Surrogate-model predictions

| Crystal | Space group | System | Method | Result |
|---|---|---|---|---|
| orthorhombic Si2N2O | - | Mg_Si substitutional defect immediately neighbouring one Na atom in an interstitial position | ML-estimated HSE06 | binding energy with the Fermi level at mid-gap 2.03 eV |
| sapphire (Al2O3) | - | complex of a carbon atom at an interstitial site and an extra, interstitial chlorine atom | ML-HSE06 | complex binding energy for total charge 0 1.73 eV |
| rhombohedral LaAlO3 | - | Mn on the Al sublattice and one Na atom in place of a host La atom side by side | ML-predicted HSE06 | charge-neutral pair binding energy 2.61 eV |
| anatase TiO2 | - | nearest-neighbour pair of the C-on-O substitution and an interstitial Cr atom | surrogate HSE06 | binding energy (positive if they attract) (Fermi level at the host's own trapped hole's level) -4.74 eV |
| 4H-SiC | - | complex of Cl at an interstitial site and the C monovacancy at nearest-neighbour separation | ML-estimated HSE06 | energy released by the reaction v_C(0) + Cl_i(+1) → v_C–Cl_i(+1) 3.09 eV |
| rutile GeO2 | - | Al on Ge's site next to C on Ge's site | surrogate HSE06 | pair binding energy (Al_Ge(0) + C_Ge(+1) → Al_Ge–C_Ge(+1)) 0.75 eV |
| wurtzite ZnO | - | one Ag atom in place of a host Zn atom and Mn at an interstitial site on neighbouring sites | surrogate HSE06 | binding energy evaluated at the conduction band's bottom 0.77 eV |
| wurtzite GaN | - | one Nb atom in place of a host Ga atom and an interstitial Ga atom side by side | surrogate HSE06 | defect-pair binding energy for Nb_Ga(+2) + Ga_i(+3) → Nb_Ga–Ga_i(+5) -2 eV |
| diamond cubic Si | - | complex of a substitutional Mg atom and the vanadium interstitial | surrogate DFT-HSE06 | binding energy Eb (positive if bound) for Mg_Si[2−] + vanadium_i[+] ⇌ (Mg_Si-vanadium_i)[−] 1.47 eV |
| quartz (SiO2) | P3221 | complex of gallium at an oxygen site and magnesium substituting for silicon | surrogate HSE06 | energy released by the reaction Ga_O(+3) + Mg_Si(0) → Ga_O–Mg_Si(+3) 7.49 eV |
| monoclinic ZrO2 | P21/c | complex of the O vacancy and a F_i interstitial | surrogate HSE06 | binding energy (positive if they attract) (between neutral defects) 3.83 eV |
| hexagonal BN | - | bromine at a nitrogen site paired with substitutional nickel on the boron sublattice | ML-estimated HSE06 | complex binding energy for total charge +2 1.73 eV |
| HfZrO4 | Pc | nearest-neighbor pair of C replacing an O atom and Ag substituting for Zr, an ordered alloy | ML-predicted HSE06 | binding energy for all-neutral constituents 7.67 eV |
| monoclinic HfO2 | - | As atom occupying a Hf site paired with a S_O substitution | surrogate HSE06 | charge-neutral pair binding energy 1.28 eV |
| 2H-MoS2 | P63/mmc | I on S's site next to a vacancy of S | ML-estimated HSE06 | binding energy (positive if they attract) (I_S(+1) + v_S(-1) → I_S–v_S(0)) 0.62 eV |
| diamond | - | interstitial Be next to interstitial N | ML-HSE06 | binding energy evaluated at the valence band's top 1.21 eV |